## Te₂O₅ (001) on GeS (100)
ML-r²SCAN+rVV10 with HSE06 band edges results
valence offset (film less substrate): -2.85 eV

## Sb₂Se₃ (100) on Cu₃NbSe₄ (110)
ML-r²SCAN+rVV10 with HSE06 band edges results
valence offset (film less substrate): -0.55 eV

## NaF (100) on Zr₃GeO₈ (101)
ML-r²SCAN+rVV10 with HSE06 band edges results
valence offset (film less substrate): -2.49 eV

## Bi₂O₂Se (101) on Ba₄Ta₂O₉ (101̄2)
ML-r²SCAN+rVV10 with HSE06 band edges results
valence offset (film less substrate): 1.68 eV

## I4/m Ba2CaWO6(110) on F-43m InP(110)
ML-r²SCAN+rVV10 with HSE06 band edges results
valence offset (film less substrate): -2.18 eV

## ScAlN₂ (100) [wurtzite (11-20)] on ScBO₃ (101̄4)
ML-r²SCAN+rVV10 with HSE06 band edges results
valence offset (film less substrate): 2.49 eV

## Cmcm Sr3Sn2O7(100) on I4mm BaCaTi2O6(110) [perovskite (100)]
ML-r²SCAN+rVV10 with HSE06 band edges results
valence offset (film less substrate): -0.42 eV

## BiFeO₃ (112̄0) on CaWO₄ (001)
ML-r²SCAN+rVV10 with HSE06 band edges results
valence offset (film less substrate): 1.45 eV

## cubic ZrO₂ (110) on CdP₂ (100)
ML-r²SCAN+rVV10 with HSE06 band edges results
valence offset (film less substrate): -2.55 eV

## BeTe (110) on KPrTe₂ (101̄4)
ML-r²SCAN+rVV10 with HSE06 band edges results
remark: 4f levels left out
valence offset (film less substrate): -0.14 eV

## P-3m1 Ag2BaS2(0001) on I-42d CuGaSe2(110)
ML-r²SCAN+rVV10 with HSE06 band edges results
valence offset (film less substrate): -0.50 eV

## Cu₃PSe₄ (110) on BaTe (100)
ML-r²SCAN+rVV10 with HSE06 band edges results
valence offset (film less substrate): 0.07 eV